# Estimates from a network trained on simulations

When LaVAs2 in C222 is calculated with ML-HSE06, the predicted band gap is 0.0 eV. When BeSiSb2 in No. 164 is calculated with ML-GW (G0W0@HSE06), the predicted band gap is 0.3 eV. When NdCsS2 in No. 166 is calculated with ML-HSE06 (remark: 4f levels left out), the predicted band gap is 3.0 eV. We ran ML-HSE06 on Ra4Ca6Ge5 in Pnma and found that its predicted band gap is 0.7 eV. We ran ML-HSE06 on KSiBSe2O2 in No. 2 and found that its predicted band gap is 3.8 eV. We ran ML-HSE06 on Cr2Sn6Te8S in P-3m1 and found that its predicted band gap is 0.0 eV. When Ta2Si3GeO11 in No. 4 is calculated with ML-HSE06, the predicted band gap is 2.5 eV. We ran ML-HSE06 on AlCu3Ba2Ge4 in No. 115 and found that its predicted band gap is 0.0 eV.